Surrogate-model predictions for materials that may not exist

compound & symmetry & case & method & remark & result \\
\hline
NaInSe₂ & I4̄2d & - & ML-r²SCAN & - & high-frequency relative permittivity 4.85 \\
LaMnAg & C2/m & - & ML-r²SCAN & - & heat of formation -0.11 eV per atom \\
Ca₂MgH₃Br₂Cl & P4/nmm & for T = 300 K & ML-r²SCAN & - & lattice thermal conductivity κ_l in the absence of isotopic disorder 2.59 W/(m·K) \\
amorphous Si52Al40Mo8 oxide & - & - & an ML model of a learned potential & - & mass density (ρ) 2.55 g cm⁻³ \\
CuGe₁₂Si₁₆P₃ & P1 & Mgᵢ & an ML model of the study of a defect (r²SCAN, against HSE06's band edges) & further charges may be stable & energy of formation of the defect with the Fermi energy at the gap centre, in the growth limit that favours it 1.72 eV \\
Dy₂O₃ (110) [Ia3̄] with a ZnSe (110) [F4̄3m] overlayer & - & - & ML-r²SCAN+rVV10 & this method failed a lab check & ideal work of separation 1.07 J m-2 \\
MoTe₂ (0001) [P6₃/mmc] covered by Mg₂Ge (110) [Fm3̄m] & - & - & ML-r²SCAN+rVV10 with HSE06 band edges & - & VBO (Mg₂Ge relative to MoTe₂) 0.90 eV \\
YAuS₂ & Pnma & - & ML-r²SCAN+rVV10 & - & isotopically pure average lattice thermal conductivity at room temperature (r2SCAN, BTE) 1.59 W/(m·K) \\
amorphous Hf37Sr35Si14Zr14 oxide & - & - & ML-r²SCAN+rVV10 & a learned potential made the glass & per-atom formation energy -3.50 eV per atom \\
Pb₆Pt₅Te & Cmmm & - & ML-r²SCAN & - & Drude plasma energy ħΩ_p 3.80 eV \\
K2VAs3 & P-1 & - & ML-HSE & - & predicted VBM–CBM gap 1.10 eV \\
Rb2S3 & Cmc21 & - & ML-HSE & - & high-frequency relative permittivity 3.49 \\